Hf3MgMn2 in P4/mmm / ML-DFT-r2SCAN / lowest of the three principal unscreened plasma energies 1.96 eV